Estimates, from a fitted model

For each compound: ML-estimated coefficient of thermal conductivity [W/m·K]; ML-estimated enthalpy of formation [eV/at.]; ML-estimated melting point [K]; ML-estimated Debye characteristic temperature [kelvin]
MnS0.09Se0.91, 2.50, -0.84, 1536, 220
Ta3O7, 5.2, -3.04, 2145, 420
DyVSb3, 8.0, -0.60, 1392, 220
RbMgIn4Bi3, 6.3, -0.23, 568, 120
SrMgO2, 5.7, -3.03, 2241, 540
Ca3AlAs3, 1.94, -1.17, 1648, 320
CsSmTe2 (R-3m), 1.15, -1.62, 1561, 160
Ba2YAg5Se6, 0.443, -1.14, 1379, 190
Ca0.18Cd0.82F2, 1.81, -2.75, 1274, 330
KSc(MoO4)2, 2.77, -2.48, 1408, 300
Rb2HgS2, 0.87, -0.97, 899, 140
Tm3Ga5O12, 7.0, -2.95, 2070, 520
Cs3Bi2Cl3Br6, 0.220, -1.45, 878, 130
Sn7Fe3, 6.9, -0.02, 1053, 290
Ba0.61Sr0.39SnO3, 3.70, -2.59, 2043, 510
Ca4CeSb3O10, 1.85, -2.68, 1503, 350
SiBeSe3, 4.53, -0.73, 1140, 260
Na3LaBi2, 1.43, -0.70, 1137, 200
S0.4Se0.6, 1.57, 0.01, 407, 150
Mn0.29Zn0.71O, 8.2, -1.87, 1840, 410
Sn0.8Pb0.2, 25.7, -0.03, 486, 150
LaNbBr2O3, 1.56, -2.83, 1309, 260
EuCu0.6Ag0.4Sb, 1.84, -0.80, 1337, 220
Ca6ZnGe2O3, 1.55, -1.84, 1640, 400
ScRh0.3Ge3.7, 13.5, -0.48, 1121, 350
SiAg2S3 (Cmc21), 0.271, -0.48, 1022, 220
TlCuTe, 0.73, -0.21, 864, 140
KGd4Br3O5, 1.87, -3.27, 1862, 250
Sc2NiO4, 6.5, -3.12, 2379, 560
CoPdY, 12.8, -0.54, 1403, 270
Ca5La2Sb6, 1.32, -1.19, 1759, 240
BaCu4O3, 1.60, -1.17, 1316, 250